Estimated by a model fitted to DFT

Crystal & Space group & System & Functional & Result \\
\hline
GaN (gallium nitride) & - & nearest-neighbor Fe_Ga–Ga_i pair & ML-predicted HSE06 & pairing energy (positive = bound) for neutral defects 2.39 eV \\
alpha-quartz silica & - & nearest-neighbor Li_i–N_i pair & estimated HSE06 & pairing energy (positive = bound) for neutral defects 5.43 eV \\
AlN (aluminum nitride) & - & nearest-neighbor C_N–O_i pair & estimated HSE06 & pairing energy (positive = bound) for Fermi energy at the conduction band edge -0.9 eV \\
wurtzite ZnO & P63mc & Al on Zn's site next to interstitial K & ML-HSE06 & pairing energy (positive = bound) for Fermi energy at the valence band edge -0.52 eV \\
monoclinic HfO2 & P21/c & Al on Hf's site next to interstitial O & ML-HSE06 & pairing energy (positive = bound) for Al_Hf^{-} + O_i^{2-} → (Al_Hf–O_i)^{3-} 0.03 eV \\
monoclinic ZrO2 & P21/c & As on Zr's site next to interstitial H & ML-predicted HSE06 & pairing energy (positive = bound) for neutral defects 2.94 eV \\
zinc-blende SiGe & - & nearest-neighbor Sn_Ge–Be_i pair, ordered mixed crystal & ML-predicted HSE06 & pairing energy (positive = bound) for neutral defects 0.19 eV \\
diamond cubic Si & Fd-3m & Ag on Si's site next to I on Si's site & ML-predicted HSE06 & pairing energy (positive = bound) for Ag_Si^{0} + I_Si^{2+} → (Ag_Si–I_Si)^{2+} 1.97 eV \\